| Crystal | Symmetry | Method | Remark | Result |
|---|---|---|---|---|
| single-layer ZrS2/NbSe2 interface | - | ML-r2SCAN+rVV10 | - | unrelaxed W_sep 0.25 J/m2 |
| junction between InGaN (18.75% In) and InAlN (12.5% In), (10−10) orientation, at the in-plane lattice constant of Al0.1875Ga0.8125N | - | ML-HSE06 with spin–orbit coupling | this method failed a lab check | band offset CBM(In0.125Al0.875N) − CBM(In0.1875Ga0.8125N) 1.01 eV |
| CsF6Rh(21-31) slab | R-3 | ML-DFT (r2SCAN) | - | surface energy σ 0.11 J/m2 |
| O6P2SeW | R3 | ML-r2SCAN+U | - | E_form -1.90 eV atom⁻¹ |